LiNbRhIn (space group F-43m); ML-DFT-r2SCAN; electron effective mass: 0.4 m_0
Ca2Ti12Ni7O32 (calcium titanium nickel oxide) (space group P1); ML-r²SCAN+U; electron effective mass: 15 m_0
NaHg5Cl11 (sodium mercury chloride) (space group C2/m); ML-r²SCAN+rVV10; electron effective mass: 0.5 m_0
Rb3Ba2H7 (rubidium barium hydride) (space group I4/mmm); ML-DFT-r2SCAN; electron effective mass: 0.7 m_0